Hf4VNi5O15 (Pc) | ML-r2SCAN+U | maximum sphere-projected spin moment: 1.7 μ_B
YCo2PdSi2 (Cmmm, No. 65) | ML-r2SCAN | average sound speed v_avg: 4.1 km s⁻¹
HgCd2BeTe4 (P21) | ML-r2SCAN+SOC | valence-band spin splitting: 0.3 meV
PdSi3As2 (P1, No. 1) | ML-r2SCAN | reflectance at a wavelength of 450 nm: 50 %
Sm2Zn(SO4)2(RuO3)2 (P-1, No. 2), at 300 K | ML-r2SCAN | 4ph percentage of the scattering rate of heat-carrying modes: 16
Pt2PSe (R-3m, No. 166) | ML-r2SCAN | Im ε_inter at ħω = 1 eV: 32
CaRh6P4 (P-6m2, No. 187) | ML-r2SCAN | abs. cross section per particle volume (small sphere in water, 700–1350 nm): 5.1 μm²/μm³
Sb3AsO6 (P21, No. 4) | ML-r2SCAN+rVV10 shifted to the HSE06 gap | long-wavelength birefringence: 0.08
CaAl2Se2SO (Cccm, No. 66), at 300 K | ML-r2SCAN | heat-capacity-weighted anharmonic linewidth-to-frequency ratio in percent: 3.4
VNbMo (I4mm, No. 107) | ML-r2SCAN | T_Debye: 283 K
AgScGeSe3 (Cmcm, No. 63) | ML-r2SCAN shifted to the HSE06 gap | absorption threshold for vertical transitions at α = 10 μm⁻¹: 2.0 eV
Tb2AsPS8 (C2/m, No. 12), at 300 K | ML-r2SCAN+rVV10 | median phonon mean free path for heat conduction: 22 nm